Estimates from a network trained on simulations for possibly hypothetical materials

Compound & Space group & Case & Method & Remark & Result \\
\hline
Os(0001) coating on α-cristobalite-type SiO$_2$(101) & - & - & ML-r²SCAN+rVV10 with HSE06 band edges & - & n-type SBH 4.0 eV \\
sodium copper gold sulfide (Na$_2$Cu$_2$Au$_2$S$_3$) & I4$_1$/a, tetragonal & nitrogen substituting for sulfur & ML-hybrid DFT (HSE06) & further charges may be stable & acceptor level (-1/0) above E$_v$ 1.0 eV \\
Sn2GeO4 & Pnma & (100) surface, from the bulk band edges & ML-r²SCAN+rVV10 & - & E$_{vac}$ − E$_{VBM}$ 5.2 eV \\
Bi solute in Ru at 550 K & - & - & ML-DFT (r2SCAN) & - & segregation free energy at grain boundaries (ΔF$_{seg}$) -1.1 eV \\